# Output of a DFT surrogate

SnCaS₃ (#62) by ML-DFT (r2SCAN) → average lattice thermal conductivity κ_L at 300 K without isotope scattering (Boltzmann transport equation, r2SCAN) 2.50 W/m·K
SmO₂H₂Cl (#62), at 300 K by ML-DFT (r2SCAN) → monoisotopic lattice thermal conductivity 4.0 W/m·K
LaScO3 (Pnma) by ML-DFT (r2SCAN) → average lattice thermal conductivity κ_L at 300 K without isotope scattering (Boltzmann transport equation, r2SCAN) 5.1 W/m·K
Cs2Li2CaFe8Te10 (Imm2) by ML-r2SCAN+rVV10 → average lattice thermal conductivity κ_L at 300 K without isotope scattering (Boltzmann transport equation, r2SCAN) 0.71 W/m·K
ZnBe₂MgS₄ (#15), at 300 K by ML-DFT (r2SCAN) → monoisotopic lattice thermal conductivity 13.4 W/m·K
HgCdSe2 (P3m1) by ML-DFT (r2SCAN) → average lattice thermal conductivity κ_L at 300 K without isotope scattering (Boltzmann transport equation, r2SCAN) 1.14 W/m·K
IrRb₄O₄ (#12), at 300 K by ML-DFT (r2SCAN) → monoisotopic lattice thermal conductivity 1.27 W/m·K
Nb₂Cd₂O₇ (#4), at 300 K by ML-DFT (r2SCAN) → monoisotopic lattice thermal conductivity 1.66 W/m·K
Sr₃Ge₃PbSe₂S₈ (#123), temperature: 300 by ML-DFT (r2SCAN) → average lattice thermal conductivity κ_L at 300 K without isotope scattering (Boltzmann transport equation, r2SCAN) 0.64 W/m·K
C₆H₆OS₄ (#9), at 300 K by ML-DFT (r2SCAN) → monoisotopic lattice thermal conductivity 1.14 W/m·K
SrMo₃O₁₄P₂ (#11), at 300 K by ML-r2SCAN+U → monoisotopic lattice thermal conductivity 1.62 W/m·K
YInO4 (P21/c), at 300 K by ML-DFT (r2SCAN) → monoisotopic lattice thermal conductivity 5.1 W/m·K